Li2Si3O7 [Pbcm, no. 57] by ML-DFT-r2SCAN => m_h* 7 mₑ
Au3Zn/a-ZrO2 interface, interfacial oxygen 7 nm⁻² by ML-DFT-r2SCAN (remark: a learned potential made the glass) => W_sep (unrelaxed) 3.5 J m⁻²
LuClF2 [P4/ncc, no. 130] by ML-DFT-r2SCAN => conduction-band effective mass 0.7 mₑ
LaMn2Si2Zn [P4/mmm, no. 123], (101) face by ML-DFT-r2SCAN => vacuum work function 4.1 eV
rhombohedral InSe (0001) on trigonal Ta2C (0001) by ML-r2SCAN+rVV10 (remark: this method failed a lab check) => work of separation (WoS) 2.4 J m⁻²
amorphous Hf–Ag–Se (8 at.% Hf, 7 at.% Ag and 85 at.% Se) by ML-r2SCAN+rVV10 (remark: a learned potential made the glass) => formation energy -0.1 eV atom⁻¹
amorphous Si0.54Y0.25Ti0.21Ox by ML-r2SCAN+rVV10 (remark: a learned potential made the glass) => formation energy -3.3 eV atom⁻¹
amorphous Si-Ti-O-N (cation ratio Si:Ti = 81:19, N/(N+O) = 0.14) by an ML model of a learned potential => density ρ 2.5 g/cm3
Th5Ti2AgGe5 [P-6m2, no. 187] by ML-r2SCAN+rVV10 => enthalpy of formation -0.7 eV atom⁻¹
film of Os (0001) on rhombohedral perovskite-structured LaAlO3 (11−20) by ML-r2SCAN+rVV10 with HSE06 band edges => n-type Schottky barrier 1.9 eV
cubic Li2S (110) grown on orthorhombic AlTaO4 (010) by ML-r2SCAN+rVV10 with HSE06 band edges => ΔE_v (Li2S relative to AlTaO4) 1.7 eV
ErYO2(SeO4) [P2_1/c, no. 14] by ML-r2SCAN+rVV10 (remark: 4f levels left out) => predicted band gap 3.9 eV
Sr8U2Ag2N3 [Pm, no. 6] by ML-DFT-r2SCAN => shear modulus 16 GPa
Zr2MnLi [P4/mmm, no. 123] by ML-r2SCAN, quasi-harmonic to first order => mean linear thermal expansion coefficient at 300 K from r2SCAN 14 10⁻⁶/K
TaBe6Si4B4 [C2/m, no. 12] by ML-DFT-r2SCAN => predicted band gap 0.0 eV
amorphous Ge–Te–Se (15 at.% Ge, 55 at.% Te and 30 at.% Se) by ML-DFT-r2SCAN (remark: a learned potential made the glass) => static dielectric constant ε_0 20
perovskite YScO3 (110) grown on cubic GaN (100) by ML-r2SCAN+rVV10 with HSE06 band edges => ΔE_v (YScO3 relative to GaN) -1.6 eV
As2OS2 [P2_1/c, no. 14], Br substituting for O by ML-r2SCAN+rVV10 with HSE06 band edges (remark: further charges may be stable) => (0/+) CTL above the VBM 1.6 eV
BaSr2Ca2F10 [R-3m, no. 166] by ML-DFT-r2SCAN => predicted band gap 7.3 eV
AlGaN2 (10-10)/Ru interface by ML-DFT-r2SCAN => energy per unit interface area 3.0 J m⁻²
CdSnF6 [Fm-3m] by ML-DFT-r2SCAN => m_h* 2.2 mₑ
Zn7TeP16 [P1, no. 1] by ML-r2SCANh => enthalpy of formation -0.3 eV atom⁻¹
interface of β-(Al0.625Ga0.375)2O3 with β-(Al0.75Ga0.25)2O3, pseudomorphic on β-AlIn0.25Ga0.75O3(010) by an ML model of a dielectric-dependent hybrid with spin–orbit coupling (remark: this method failed a lab check) => ΔE_v (β-Al1.25Ga0.75O3 relative to β-Al1.5Ga0.5O3) 0.1 eV
4H-SiC–a-Be0.9Er0.1O1.05 interface by ML-r2SCAN with hybrid band edges (remark: a learned potential made the glass; this method failed a lab check; 4f levels left out) => conduction-edge offset (barrier for electrons) 1.7 eV
MoCu2O4 [C2/c, no. 15], (111) face by ML-DFT-r2SCAN => ΔE_H2O* (r2SCAN) -0.7 eV
CaGeN2 [Pna2_1, no. 33], neutral N vacancy, in the nitrogen-rich limit by ML-DFT-r2SCAN => formation enthalpy 2.9 eV
CuPdF5 [C2/c] by ML-r2SCAN+rVV10 => shear modulus 22 GPa
Li2CaGeO4 [P2_1/c, no. 14], 300 K by ML-DFT-r2SCAN => k_L (no isotope scattering) 5 W/m-K
CaPd5In7 [Imm2, no. 44] by ML-DFT-r2SCAN => enthalpy of formation -0.6 eV atom⁻¹
Al12Pb [I4/mmm, no. 139], (110) face by ML-DFT-r2SCAN => energy of oxygen adsorption with the regularized-restored SCAN (r²SCAN) functional -1.9 eV
monoclinic HfO2 (10-1) grown on RbScSe2 (0001) [R-3m] by ML-r2SCAN+rVV10 with HSE06 band edges => ΔE_v (HfO2 relative to RbScSe2) -5.1 eV
YRh5 on InAlAs2(110) by ML-DFT-r2SCAN => energy per unit interface area -0.7 J m⁻²